Neural-network predictions:

With ML-r2SCAN+rVV10, we obtain for Ag2CdGeSe3O (Cm, No. 8) an effective mass of a hole (m*h) of 0.72 m_0.
Calculations on MnFeNiSb4PtO14 (P21/c, No. 14) with ML-r2SCAN+U (remark: without LO-TO splitting) yield a highest-frequency Γ mode without LO–TO splitting of 743 cm⁻¹.
Calculations on ZnTiO3 (zinc metatitanate) (R-3, No. 148) with ML-r2SCAN yield a rigidity modulus of 62 GPa.
With ML-r2SCAN, we obtain for Ni5Au6P2 (P3m1, No. 156) a rigidity modulus of 32.4 GPa.
With ML-r2SCAN+rVV10, we obtain for bilayer TeO2 (remark: this method failed a lab check) a separation energy per unit area of 0.448 J/m2.
Calculations on Sr3Ga3Ge2SbO14 (P321, No. 150) with ML-PBEsol yield an estimated energy band gap of 3.06 eV.
With ML-r2SCAN+rVV10, we obtain for melt-quenched amorphous Hf-Si-Ga-Al-O (cation ratio Hf:Si:Ga:Al = 52:34:9:5) (remark: a learned potential made the glass) an energy of formation from the elements of -3.28 eV per atom.
With ML-r2SCAN+rVV10, we obtain for a neutral tellurium vacancy defect in AgSnBiTe3 (P3m1, No. 156) (Te-rich regime) a formation energy E_f of 1.63 eV.
With ML-r2SCAN, we obtain for PbLu2ZnS5 (I4/mcm) an effective mass of a hole (m*h) of 0.75 m_0.
With ML-r2SCAN with HSE06 band edges, we obtain for the AlN(000-1)/Cr interface (remark: this method failed a lab check) an electron Schottky barrier of 2.23 eV.
With ML-r2SCAN+rVV10, we obtain for melt-quenched amorphous Hf29.6Y8.5Si2.4O25N34.5 (remark: a learned potential made the glass) an energy of formation from the elements of -2.53 eV per atom.
With ML-r2SCAN, we obtain for LiYSn(0001) (P63mc, No. 186) an electron work function of 2.58 eV.